# Learned estimates of DFT results for materials that may not exist (not simulated directly)

K8RbV7Hg3O25 [No. 15]; ML-r2SCAN; average phonon frequency: 323 cm⁻¹
CsH3F4 [No. 34]; ML-r2SCAN+U shifted to the HSE06 gap; ideal PCE at 0.5 μm absorber thickness (direct transitions only): 0.0 %